Estimates, from a fitted model

Each compound, then its ML-estimated band gap [electronvolts]
CsSrCO$_{3}$F, 6.36
NbTlS3, 0.87
CuI$_{2}$ (P$\bar{3}$m1, trigonal), 1.50
Nb4PbO11 (R3), 3.15
LuV2BiO8, 2.59
Pd$_{0.8}$Sn$_{0.2}$F$_{4}$, 2.18
Cs$_{2}$SBr$_{6}$, 2.19
Cs$_{2}$As$_{2}$PdSe$_{6}$, 1.29